# Surrogate-model predictions for materials that may not exist (not calculations)

Calculations on a-In0.82Sn0.13Zn0.05O1.54 with ML-r2SCAN+rVV10 (remark: a learned potential made the glass) yield an energy of formation ΔE_f of -1.76 eV per atom.